Surrogate-model predictions for materials that may not exist (not simulated directly)

Q: What does ML-HSE06 give for the (001) surface of Zn3Al2S6 [C2] (from the bulk band edges)?
A: The valence band maximum below the vacuum level is 7.0 eV.

Q: What does ML-r2SCAN give for the MnSb/InGaP₂(110) contact?
A: The interface energy E_int is 1.5 J/m².

Task: estimate the ML-r2SCAN result for the Pt–V exchange defect in hexagonal VCrPt₆ intermetallic [P6̄m2] (charge: 0).
Answer: antisite pair formation energy (nearby sites) 0.5 eV

Task: estimate the ML-r2SCAN result for amorphous Sn84Zr16 oxide (remark: a learned potential made the glass).
Answer: ε(0) 16

Q: What does ML-r²SCAN+rVV10 with HSE06 band edges give for Co(0001) on Zr-ended SrZrO3(010) (orthorhombic perovskite structure)?
A: The electron barrier height is 2.1 eV.

Q: What does ML-PBEsol give for the (1 1 4) surface of orthorhombic tungsten niobium boride (WNb₂B₄) [Immm]?
A: The electron work function is 4.3 eV.

Task: estimate the ML-r2SCAN result for monoclinic La₈Fe₄N₉O₉ [P2₁/m].
Answer: low-frequency dielectric constant 29

Q: What does ML-r²SCAN+rVV10 give for amorphous Zn83Ga17 oxide (remark: a learned potential made the glass)?
A: The mass density is 5.4 g/cm³.

Task: estimate the ML-r²SCAN+rVV10 result for monoclinic Rb₂SnSeS [P2₁/m].
Answer: effective mass of electrons 0.4 m0

Task: estimate the ML-r²SCAN+rVV10 with HSE06 band edges result for F-43m GaP(100) on I4/mcm SrS2(100), fit 2.
Answer: valence-band offset (film minus the substrate) -0.2 eV

Q: What does ML-r2SCAN give for the (4 0 1) surface of monoclinic barium hafnium oxide (Ba₃HfO₅) [Cm] (from the bulk band edges)?
A: The valence band maximum below the vacuum level is 3.5 eV.

Q: What does ML-r²SCAN with HSE06 band edges give for YGe on β-Ga2O3(010) (remark: this method failed a lab check)?
A: The electron barrier height is 0.1 eV.

Task: estimate the ML-HSE06 result for rhombohedral MnZr₄O₄·2H₂O [R3̄].
Answer: high-frequency relative permittivity 7.1

Q: What does ML-r2SCAN give for the (010) surface of TiSc2O5 [Pbcn]?
A: The specific surface energy is 1.1 J/m².

Task: estimate the ML-r²SCAN+rVV10 result for Ti-terminated PbTiO₃(100) with a TiAl(101) overlayer (remark: this method failed a lab check).
Answer: interfacial work of separation 2.0 J/m²

Task: estimate the ML-r²SCAN+rVV10 result for amorphous Si₀.₅₇P₀.₂₆Hf₀.₁₇O₂.₁₃ (remark: a learned potential made the glass).
Answer: Young's modulus of elasticity 65 GPa

Task: estimate the ML-r2SCAN result for rhombohedral SrPoO₃ [R3̄] (remark: without LO-TO splitting).
Answer: highest Γ-point phonon frequency 592 1/cm

Task: estimate the ML-r²SCAN+rVV10, without spin-orbit coupling, over all directions result for Ni2Bi2TeW8S18 [Pmn21].
Answer: effective mass of electrons 1.5 m0

Q: What does ML-r2SCAN give for rhombohedral lanthanum bismuth selenide (La₂BiSe) [R3̄m]?
A: The electron-phonon resistivity at 300 K is 34 μΩ·cm.

Task: estimate the ML model of a learned potential result for amorphous Si₀.₅₈Y₀.₄₂O₁.₇₉.
Answer: mass density 3.6 g/cm³

Task: estimate the ML-r²SCAN+rVV10 result for tetragonal Cs₆Ba₃Mg₃Al₄Ag₆As₁₂ [P4̄].
Answer: effective mass of electrons 0.3 m0

Q: What does ML-r²SCAN+rVV10 with HSE06 band edges give for a BaF₂(110) [Fm3̄m]/K₂MgH₄(001) [I4/mmm] junction, fit 2?
A: The valence-band offset (film minus the substrate) is -4.5 eV.

Task: estimate the ML-HSE06 result for a missing silicon atom (VSi) in triclinic K₁₀Si₄O₁₃ [P1̄] (remark: further charges may be stable).
Answer: acceptor ionization energy (0/-1) 2.8 eV

Task: estimate the ML-HSE06 result for fluorine substituting for sulfur (FS) in monoclinic copper platinum sulfide (CuPt₂S₄) [P2/m] (remark: further charges may be stable).
Answer: (+1/0) charge transition level above the VBM 0.8 eV

Task: estimate the ML-r²SCAN+rVV10 with HSE06 band edges result for a WO₃(001) [P4/nmm]/Al₂O₃(0001) [R3̄c] junction.
Answer: valence-band offset (film minus the substrate) -1.1 eV

Task: estimate the ML-HSE06 result for As on Se's site in SrTeSe2 [Pm] (remark: further charges may be stable).
Answer: (+1/0) charge transition level above the VBM 0.1 eV

Task: estimate the ML-r2SCAN result for orthorhombic CsPd₉AgGeAs₂ [Amm2].
Answer: electron-phonon resistivity at 300 K 31 μΩ·cm

Task: estimate the ML-r2SCAN result for amorphous SiAlOxNy (Si:Al = 64:36, O:N = 67:33) (remark: a learned potential made the glass).
Answer: formation energy -2.3 eV atom⁻¹

Task: estimate the ML-r2SCAN result for Y3MgSc3SiO [Cm].
Answer: shear modulus 41 GPa

Task: estimate the ML-r2SCAN result for orthorhombic zinc tantalum nitride (Zn₃TaN₄) [Pmn2₁].
Answer: shear modulus 45 GPa

Q: What does ML-r²SCAN+rVV10 give for triclinic C₂₀H₁₈N₂O₂S₂ [P1̄]?
A: The effective hole mass is 7 m0.

Task: estimate the ML-r2SCAN result for tetragonal Pt₄AsSe₃ [P4̄2m].
Answer: formation energy per atom -0.3 eV atom⁻¹